Output of a DFT surrogate for materials that may not exist (not simulated directly).

InBi/InP (100) Schottky contact | ML-r2SCAN | areal energy density of the interface 0.5 J/m2
NbRh/CdSe (0001) Schottky contact | ML-r2SCAN | areal energy density of the interface 0.5 J/m2
VNi3/AlP (001) Schottky contact | ML-r2SCAN | areal energy density of the interface 0.8 J/m2
NbSi2 on GaSb(001) | ML-r2SCAN | areal energy density of the interface 1.5 J/m2
VPt2/InGaP2 (001) Schottky contact | ML-r2SCAN | areal energy density of the interface 0.6 J/m2
Nb3Sn/Si (110) Schottky contact | ML-r2SCAN | areal energy density of the interface 0.2 J/m2
YNi/diamond (111) Schottky contact | ML-r2SCAN | areal energy density of the interface 2.6 J/m2
Ca5Si3 on GaAs(001) | ML-r2SCAN | areal energy density of the interface -0.8 J/m2
Nb/InGaAs2 (110) Schottky contact | ML-r2SCAN | areal energy density of the interface 0.1 J/m2
Ni2Si/InGaP2 (001) Schottky contact | ML-r2SCAN | areal energy density of the interface 1.2 J/m2
ZrRu/6H-SiC (0001) Schottky contact | ML-r2SCAN | areal energy density of the interface 1.9 J/m2
Nb3Te on 4H-SiC(000-1) | ML-r2SCAN | areal energy density of the interface 1.6 J/m2
ScSi/AlAs (110) Schottky contact | ML-r2SCAN | areal energy density of the interface 0.1 J/m2
MoB/3C-SiC (100) Schottky contact | ML-r2SCAN | areal energy density of the interface 2.2 J/m2
TaSi2/SiGe (110) Schottky contact | ML-r2SCAN | areal energy density of the interface 1.6 J/m2
ScAg4 on AlGaN2(10-10) | ML-r2SCAN | areal energy density of the interface 0.2 J/m2
Ni3Sb/GaSb (100) Schottky contact | ML-r2SCAN | areal energy density of the interface 0.6 J/m2
Hf2Ga on BP(001) | ML-r2SCAN | areal energy density of the interface 0.8 J/m2
BaGe/AlGaN2 (000-1) Schottky contact | ML-r2SCAN | areal energy density of the interface 1.5 J/m2
Eu/Cd2SeTe (110) Schottky contact | ML-r2SCAN | areal energy density of the interface -4.3 J/m2
ScCu2Ga/Si (100) Schottky contact, with interfacial Ba | ML-r2SCAN | areal energy density of the interface 0.4 J/m2
YC2/BP (110) Schottky contact | ML-r2SCAN | areal energy density of the interface 0.6 J/m2
HfIr3/diamond (110) Schottky contact | ML-r2SCAN | areal energy density of the interface 4.2 J/m2
VZn3 on BAs(110) | ML-r2SCAN | areal energy density of the interface 1.3 J/m2
V3B2/ZnO (10-10) Schottky contact | ML-r2SCAN | areal energy density of the interface 1.0 J/m2
Ru2P/c-BN (110) Schottky contact | ML-r2SCAN | areal energy density of the interface 3.6 J/m2
HfMo2/Ga2AsSb (001) Schottky contact | ML-r2SCAN | areal energy density of the interface 0.4 J/m2
ZrAg/AlN (000-1) Schottky contact | ML-r2SCAN | areal energy density of the interface 1.9 J/m2
PdSi on InP(110) | ML-r2SCAN | areal energy density of the interface 0.7 J/m2
Ru2Si/Ge (111) Schottky contact | ML-r2SCAN | areal energy density of the interface 0.8 J/m2
Ti4P3/O-terminated diamond (111) Schottky contact | ML-r2SCAN | areal energy density of the interface -5.4 J/m2
WGe2/AlGaAs2 (001) Schottky contact | ML-r2SCAN | areal energy density of the interface 1.4 J/m2